{"compound": "strontium nickel tungstate", "space_group": "P21/c", "system": "(10-2) face, from the bulk band edges", "method": "ML-hybrid DFT (HSE06)", "ionization potential [eV]": 5.7}
{"compound": "C2/m AlNbO4(110) on P63/mmc SrCuAs(0001)", "method": "ML-r2SCAN+rVV10", "remark": "this method failed a lab check", "work of separation [J/m²]": 1.0}
{"compound": "Ti6PtPb", "space_group": "Pmna", "method": "ML-DFT (r2SCAN)", "estimated band gap [eV]": 0.0}
{"compound": "SrCu2Al5 intermetallic", "space_group": "Immm", "method": "ML-DFT (r2SCAN)", "shear modulus [GPa]": 61}
{"compound": "Ag2 Ge1 Hg1 S4", "space_group": "I-42m", "system": "(001) face", "method": "ML-DFT (r2SCAN)", "ionization potential [eV]": 5.3}
{"compound": "lead indium molybdenum oxide (Pb6In2MoO)", "space_group": "Fm-3m", "method": "ML-DFT (r2SCAN)", "bulk modulus [GPa]": 52}
{"compound": "Mn7 O12 Si1", "space_group": "I41/acd", "system": "(001) face", "method": "ML-DFT (r2SCAN)", "ionization potential [eV]": 5.2}
{"compound": "Sr2InOsO6", "space_group": "Fm-3m", "method": "ML-hybrid DFT (HSE06)", "electronic permittivity": 4.6}
{"compound": "Hf6 In8 Ni3 Rh5 Zr18", "space_group": "P63/mmc", "system": "neutral In-site vacancy, under indium-rich conditions", "method": "ML-DFT (r2SCAN)", "formation energy [eV]": 3.1}
{"compound": "Si(111) contacted by Nb3Pt, with interfacial Al", "method": "ML-r2SCAN with HSE06 band edges", "remark": "this method failed a lab check", "electron barrier [eV]": 0.5}
{"compound": "titanium zirconium oxide (Ti7ZrO16)", "space_group": "P1", "method": "ML-DFT (r2SCAN)", "mean lattice thermal conductivity with one isotope of each element at 300 K by the Boltzmann equation in r2SCAN [W/(m K)]": 3}
{"compound": "GdIn3O6", "space_group": "C2", "system": "at 300 K", "method": "ML-DFT (r2SCAN)", "isotopically pure lattice thermal conductivity [W/(m K)]": 9}
{"compound": "HfIn3Au2 intermetallic", "space_group": "P-3m1", "method": "ML-DFT (r2SCAN)", "plasma frequency [eV]": 4.4}
{"compound": "magnesium tantalum oxide (Mg4Ta2O9)", "space_group": "P-3c1", "system": "Al substitutional on Mg", "method": "ML-r2SCAN with HSE06 band edges", "remark": "further charges may be stable", "transition level above valence band (+1/0) [eV]": 5.0}
{"compound": "molybdenum in nickel at 850 K", "method": "ML-DFT (r2SCAN)", "free energy of segregation to grain boundaries [eV]": -0.3}
{"compound": "amorphous aluminum tantalum silicon oxide (Al0.37Ta0.33Si0.3O1.98)", "method": "an ML model of a learned potential", "density [g/cm³]": 4.2}